Calculated results with some random noise added

[approximate HSE06] wurtzite AlN (P63mc), hafnium substituting for aluminum next to zinc at an aluminum site: +1/0 level relative to the VBM = 0.5 eV
[approximate HSE06] AlAs, interstitial Fe atom, q = +1, zinc-blende, unpaired electrons: 3: migration barrier (in all three dimensions) = 0.75 eV
[approximate HSE06] HfO2 (Pca21), complex of a V_Hf vacancy and a H_i interstitial (remark: the host may rearrange around v_Hf–H_i(0); the host may rearrange around v_Hf(-1); v_Hf can rearrange into a lower defect): binding energy (positive if they attract) (v_Hf(-1) + H_i(+1) → v_Hf–H_i(0)) = 1.71 eV
[approximate HSE06] SiGe, ordered as zinc blende (the real alloy is random), nearest-neighbour configuration of a single C atom replacing Si and one F atom in an interstitial position (remark: C_Si–F_i(+1) can rearrange into a lower defect; C_Si–F_i(-1) can rearrange into a lower defect): depth of the +1/-1 level below the CBM = 0.29 eV